{"formula": "amorphous SiO2/HfO2 stack with an oxide layer whose cations are 50% yttrium and 50% zirconium", "xc": "ML-r2SCAN meta-GGA", "remark": "a learned potential made the glass; this method failed a lab check; the HfO2 is largely crystalline", "threshold-voltage change (ΔVTH) [V]": -0.230}
{"formula": "amorphous B71Si23Na6 oxide", "xc": "ML-r2SCAN+rVV10", "remark": "a learned potential made the glass", "Young modulus [GPa]": 33.2}